Machine-learning estimates, not calculations

ML-predicted HSE06 run on rutile GeO2, C on O's site next to Si on Ge's site finished: binding energy with pair and constituents neutral = 0.02 eV
ML-HSE06 run on zinc-blende GaP, 1NN complex of a single Mo atom replacing Ga with Cd occupying one Ga site finished: charge-conserving binding energy for Cd_Ga(-1) + Mo_Ga(-1) → Cd_Ga–Mo_Ga(-2) = -0.25 eV
ML-estimated HSE06 run on ZrSiO4 [I41/amd], nearest-neighbour pair of the Li-on-Si substitution and S substituting for O finished: binding energy (positive if they attract) (Li_Si(-3) + S_O(0) → Li_Si–S_O(-3)) = 0.65 eV
ML-HSE06 run on InGaZnO4 [P2/m], empty Zn lattice site directly beside a single Ti atom replacing Ga, an ordered alloy finished: binding energy (positive if they attract) (between neutral defects) = 2.42 eV
estimated HSE06 run on tetragonal SrTiO3, Sc on Ti's site next to Si on Ti's site finished: reaction energy gain for Sc_Ti(-1) + Si_Ti(0) → Sc_Ti–Si_Ti(-1) = -0.1 eV
ML-HSE06 run on silicon, Sb on Si's site next to Ta on Si's site finished: binding energy of the pair in charge state 0 = 0.39 eV
surrogate HSE06 run on zinc-blende InP, one Ti atom in place of a host In atom with substitutional Zn on the In site as its nearest neighbour finished: binding energy (positive if they attract) (Fermi level at the conduction band's bottom) = 0.01 eV
ML-HSE06 run on 4H-SiC, nearest-neighbour configuration of Ti substituting for Si and a single Li interstitial finished: binding energy with pair and constituents neutral = 1.26 eV
ML-estimated HSE06 run on wurtzite ZnO, 1NN complex of the Na interstitial with the Zr_Zn substitutional defect finished: binding energy with the Fermi level at the valence band's top = -0.96 eV
estimated HSE06 run on zinc-blende CdTe, 1NN complex of Sr occupying one Cd site with a single Ca atom replacing Cd finished: binding energy (Fermi level at the conduction band's bottom) = -0.02 eV
ML-predicted HSE06 run on bulk 2H-MoS2, Fe on Mo's site next to W on Mo's site finished: binding energy (Fermi level at the valence band's top) = -0.16 eV
ML-HSE06 run on alpha-Ge, one Na atom in an interstitial position directly beside one As atom in place of a host Ge atom finished: binding energy (positive if they attract) (As_Ge(+1) + Na_i(+1) → As_Ge–Na_i(+2)) = -0.32 eV